Task: estimate the ML-r²SCANh, of the electrons alone, at long wavelengths result for Sb2Te2O5(TeO3)2 (P21/c).
Answer: linear birefringence 0.165

Task: estimate the ML-r²SCAN result for Ti4Co4Ag6O15 (R-3m).
Answer: ferromagnetic stabilization energy relative to the lowest competing magnetic order -10 meV per magnetic atom